Machine-learning estimates, not calculations

Q: What does estimated HSE06 give for a nearest-neighbor pair of tin in place of one gallium atom and substitutional silver on the gallium sublattice in β-Ga2O3 (space group C2/m)?
A: The binding energy (positive if they attract) (Fermi level at mid-gap) is 0.85 eV.

Task: estimate the ML-estimated HSE06 result for a La_Ga substitution beside Cu substituting for Ga in zinc-blende GaAs.
Answer: binding energy associated with Cu_Ga(-2) + La_Ga(0) → Cu_Ga–La_Ga(-2) 0.12 eV

Task: estimate the ML-HSE06 result for a single Ga interstitial immediately neighbouring the Sb-on-Ga substitution in wurtzite GaN (remark: shallow levels aren't counted).
Answer: energy of the +3/+2 transition above the valence band top 2.52 eV

Task: estimate the ML-HSE06 result for Hf on Zr's site next to interstitial Zr in Hf0.5Zr0.5O2 in hafnia's polar orthorhombic form, with Hf and Zr in alternate (001) planes (remark: shallow levels aren't counted).
Answer: transition level above valence band (-2/-3) 5.46 eV

Q: What does ML-HSE06 give for substitutional La on the Al site and the Ti_Al substitutional defect side by side in theta-Al2O3?
A: The fixed-charge binding energy (q = 0) is 0.14 eV.

Q: What does surrogate HSE06 give for N occupying one O site in the first coordination shell of B at a site normally held by Hf in polar orthorhombic HfO2 (remark: shallow levels aren't counted)?
A: The +1/0 ionization level above the VBM is 2.5 eV.

Q: What does ML-predicted HSE06 give for As on Sr's site next to Ta on Sr's site in tetragonal SrTiO3 (space group I4/mcm)?
A: The binding energy of the pair in charge state +1 is 0.54 eV.

Q: What does estimated hybrid DFT (HSE06) give for vanadium diffusing interstitially in zincblende InP (space group F-43m, no. 216) (q=+3)?
A: The migration barrier is 1.46 eV.

Task: estimate the ML-r2SCAN result for Mg(C) diffusing via V(C), q = -2 in SiC (3C).
Answer: long-range migration barrier 4.48 eV

Q: What does ML-HSE06 give for nitrogen in place of one sulfur atom paired with interstitial nickel in 2H-MoS2 (space group P63/mmc)?
A: The neutral complex dissociation energy is 1.38 eV.

Task: estimate the ML-predicted HSE06 result for one Mg atom in place of a host Ga atom immediately neighbouring one Ga atom in place of a host Zn atom in crystalline InGaZnO4, with Ga and Zn ordered in rows (remark: shallow levels aren't counted).
Answer: +1/0 level relative to the VBM 0.05 eV

Task: estimate the surrogate r2SCAN result for interstitial iron diffusion in Y3Al5O12 (space group Ia-3d) (garnet, charge +1).
Answer: diffusion barrier 0.49 eV